Calculated results with some random noise added

[approximate HSE06] alpha-quartz SiO2, nearest-neighbour configuration of C occupying one O site and the Cu_i defect: ε(0/-1) referenced to the valence band edge = 4.82 eV